Estimates, from a fitted model

Each compound, then its ML-estimated Debye temperature Θ_D [kelvin]
Sb3CrO6 is 310
PrBe13 is 890
EuRu2 is 220
TiNi2O4 is 580
RhP is 410
GdZnTl is 210
Sm2Hf2S7 is 290
GaRh2As2 is 300
SmInGe2 is 240
Nb4.09Mn8.91 is 420
Sr2Cr3(OsO)2 is 300
BaSnTe3 is 150
V6CdGe7O6 is 420
Ba5P3HO12 is 330
NaSiGa0.02Al0.98 is 380
SmPdGe3 is 270